| compound | theory | remark | n-type barrier height [eV] |
|---|---|---|---|
| orthorhombic CrB(021) contact to cubic BP(110) | ML-r2SCAN+rVV10 with HSE06 band edges | this method failed a lab check | 1.21 |
| hexagonal Ti2InN(10-10) contact to hexagonal ScAl3C3(0001) | ML-r2SCAN+rVV10 with HSE06 band edges | this method failed a lab check | 0.70 |
| P-6m2 TaN(10-10) on R-3m NiBr2(0001) | ML-r2SCAN+rVV10 with HSE06 band edges | this method failed a lab check | 1.72 |
| fcc Au(111) contact to tetragonal BaHfN2(001) | ML-r2SCAN+rVV10 with HSE06 band edges | this method failed a lab check | 1.83 |
| cubic Cu3Au(100) contact to rhombohedral NdAlO3(10-11) | ML-r2SCAN+rVV10 with HSE06 band edges | this method failed a lab check; 4f levels left out | 1.76 |
| rhombohedral As(0001) contact to rhombohedral FeBO3(0001) | ML-r2SCAN+rVV10 with HSE06 band edges | this method failed a lab check | 0.81 |
| Pm-3m Ba3SnO(100) on P21/c As2O3(10-1) | ML-r2SCAN+rVV10 with HSE06 band edges | this method failed a lab check | 1.49 |
| Pm-3m ZrRu(110) on P63/m Sr3GaN3(0001) | ML-r2SCAN+rVV10 with HSE06 band edges | this method failed a lab check | -0.53 |
| marcasite-type CuSe2(010) contact to cubic InSb(110), coincidence cell 2 | ML-r2SCAN+rVV10 with HSE06 band edges | this method failed a lab check | -0.01 |
| TiSi2(010) (Cmcm) contact to half-Heusler TaRuSb(100) | ML-r2SCAN+rVV10 with HSE06 band edges | this method failed a lab check | 0.45 |
| orthorhombic IrSi(010) contact to cubic LaP(100) | ML-r2SCAN+rVV10 with HSE06 band edges | this method failed a lab check | -0.42 |
| C49 ZrSi2(010) contact to cubic RuS2(100) | ML-r2SCAN+rVV10 with HSE06 band edges | this method failed a lab check | 0.13 |
| hexagonal Ti2AlC(0001) contact to wurtz-kesterite Ag2ZnSiS4(010), coincidence cell 2 | ML-r2SCAN+rVV10 with HSE06 band edges | this method failed a lab check | 0.89 |
| cubic TiN(100) contact to tetragonal HfO2(001) | ML-r2SCAN+rVV10 with HSE06 band edges | this method failed a lab check | 1.24 |
| B2 VTc(110) contact to monoclinic As2Te3(001) | ML-r2SCAN+rVV10 with HSE06 band edges | this method failed a lab check | 0.08 |
| I41/amd Zr9S2(001) on I4/mmm Ba2ZnN2(001) | ML-r2SCAN+rVV10 with HSE06 band edges | this method failed a lab check | 0.15 |
| I41md NbAs(001) on Pnma GeSe(100) | ML-r2SCAN+rVV10 with HSE06 band edges | this method failed a lab check | 0.32 |
| fcc Rh(110) contact to cubic K2Pt(111) | ML-r2SCAN+rVV10 with HSE06 band edges | this method failed a lab check | -0.03 |
| orthorhombic W2C(010) contact to cubic ZnGa2O4(110) | ML-r2SCAN+rVV10 with HSE06 band edges | this method failed a lab check | 0.69 |
| B2 HoMg(110) contact to orthorhombic SnS(100) | ML-r2SCAN+rVV10 with HSE06 band edges | this method failed a lab check; 4f levels left out | 0.25 |
| hexagonal Zr(0001) contact to orthorhombic Sr3GeO(100) | ML-r2SCAN+rVV10 with HSE06 band edges | this method failed a lab check | 0.70 |
| β′-TaRu(101) contact to half-Heusler NbFeSb(110) | ML-r2SCAN+rVV10 with HSE06 band edges | this method failed a lab check | 0.45 |
| tetragonal MoSi2(101) contact to monoclinic HfO2(111) | ML-r2SCAN+rVV10 with HSE06 band edges | this method failed a lab check | 1.52 |
| delafossite PtCoO2(01-12) contact to spinel Mg2GeO4(110) | ML-r2SCAN+rVV10 with HSE06 band edges | this method failed a lab check | 2.04 |
| I4/mcm CoSn2(101) on P21/c Mg3P2O8(011) | ML-r2SCAN+rVV10 with HSE06 band edges | this method failed a lab check | 2.76 |
| tetragonal ZrAl3(001) contact to tetragonal SrHBr(001) | ML-r2SCAN+rVV10 with HSE06 band edges | this method failed a lab check | 1.44 |
| orthorhombic PtSi(011) contact to TiO2(110) (P42/mnm) | ML-r2SCAN+rVV10 with HSE06 band edges | this method failed a lab check | 0.39 |
| I4/mcm Zr2Ni(110) on R-3m CuGaO2(01-12) | ML-r2SCAN+rVV10 with HSE06 band edges | this method failed a lab check | 0.71 |
| Im-3m Ta(100) on I4/mmm Ca4Bi2O(001) | ML-r2SCAN+rVV10 with HSE06 band edges | this method failed a lab check | 0.12 |
| hexagonal Ta2AlC(0001) contact to antifluorite Na2O(110) | ML-r2SCAN+rVV10 with HSE06 band edges | this method failed a lab check | 0.03 |
| orthorhombic Hf3AlN(001) contact to rhombohedral Ga2O3(0001) | ML-r2SCAN+rVV10 with HSE06 band edges | this method failed a lab check | 0.21 |
| hexagonal Ru(10-11) contact to hexagonal BaAgP(10-10) | ML-r2SCAN+rVV10 with HSE06 band edges | this method failed a lab check | 0.67 |